A fitted model's guesses (not simulated directly):

ML-HSE06 run on CuIn2PS2 (space group I-4m2), Ca on Cu's site (remark: further charges may be stable) finished: (0/+) charge transition level above the VBM = 0.93 eV